Machine-learning estimates, not calculations

## monoclinic HfO2, bromine on the oxygen site next to a Ca_Hf substitution
ML-HSE06 results
remark: shallow levels aren't counted
E(+1/-1) − E_VBM: 1.44 eV